Machine-learning estimates, not calculations

compound & method & remark & work of separation [J/m²] \\
\hline
Cmc21 Si2N2O(100) on P4/nmm NdSF(001) & ML-estimated r2SCAN+rVV10 & - & 1.79 \\
L12 CuAu₃(110)/perovskite CaSnO₃(001) junction & ML-estimated r2SCAN+rVV10 & this method failed a lab check: work of separation & 1.65 \\
Cmcm SrSn(010) on Fm-3m Al(100) & ML-estimated r2SCAN+rVV10 & - & 0.97 \\
rhombohedral MgPdF₆(011̄2)/cubic C(110) junction & ML-estimated r2SCAN+rVV10 & - & 1.4 \\
CrB-type TaB(010)/hexagonal TaB₂(0001) junction & ML-estimated r2SCAN+rVV10 & - & 6.06 \\
tetragonal CdZnTe₂(001) [zincblende (100)]/cubic PbTiO₃(100) junction & ML-estimated r2SCAN+rVV10 & - & 0.6 \\
I4/m Ti4O5(001) on F-43m ScPdSb(110) & ML-estimated r2SCAN+rVV10 & this method failed a lab check: work of separation & 1.79 \\
cubic ZrIr₃(100)/hexagonal Nb₂GaC(0001) junction & ML-estimated r2SCAN+rVV10 & - & 6.64 \\
cubic ZrN(100)/cubic ScPd₃(100) junction & ML-estimated r2SCAN+rVV10 & - & 2.87 \\
orthorhombic FeB(001)/fcc Ag(111) junction & ML-estimated r2SCAN+rVV10 & - & 2.29 \\
fcc Ni(100)/tetragonal Hf₃Si₂(111) junction & ML-estimated r2SCAN+rVV10 & - & 4.41 \\
orthorhombic ScGe(010)/α-SrTa₂O₆(001) junction & ML-estimated r2SCAN+rVV10 & this method failed a lab check: work of separation & 1.35 \\
P63/mmc C(0001) on R-3c AlF3(0001) & ML-estimated r2SCAN+rVV10 & this method failed a lab check: work of separation & 0.21 \\
cubic LaB₆(111)/rhombohedral CrGeTe₃(0001) junction & ML-estimated r2SCAN+rVV10 & this method failed a lab check: work of separation & 0.49 \\
cubic Nb₃Sn(100)/hexagonal Zn(0001) junction & ML-estimated r2SCAN+rVV10 & - & 2.77 \\
413 MAX phase AlTi₄N₃(0001)/orthorhombic InVO₄(011) junction & ML-estimated r2SCAN+rVV10 & this method failed a lab check: work of separation & 3.84 \\
cubic CoSi(111)/rock-salt TbTe(100) junction & ML-estimated r2SCAN+rVV10 & - & 2.08 \\
orthorhombic Cu₃Ge(001)/hexagonal Ru(101̄1) junction & ML-estimated r2SCAN+rVV10 & - & 3.68 \\
tetragonal FePd(001)/A15 Nb₃Te(110) junction & ML-estimated r2SCAN+rVV10 & - & 5.07 \\
orthorhombic LaCrO₃(110)/orthorhombic FeP₂(010) junction & ML-estimated r2SCAN+rVV10 & - & 1.84 \\
cubic TiN(100)/rhombohedral SrCN₂(011̄2) junction & ML-estimated r2SCAN+rVV10 & this method failed a lab check: work of separation & 0.73 \\
orthorhombic YF₃(010)/rock-salt LiI(100) junction & ML-estimated r2SCAN+rVV10 & - & 0.38 \\
fcc Cu(111)/tetragonal CrO₂(101) junction & ML-estimated r2SCAN+rVV10 & - & 1.99 \\
Fd-3m ZrW2(110) on Pm-3m PbTiO3(110) & ML-estimated r2SCAN+rVV10 & this method failed a lab check: work of separation & 3.5 \\